{"compound": "cubic perovskite rubidium calcium hydride", "method": "ML-DFT (r2SCAN)", "electron band mass [m_0]": 0.5}